AgBeGaTe3 (space group Cm), (010) surface
functional: ML-r²SCAN+rVV10
IP: 5.25 eV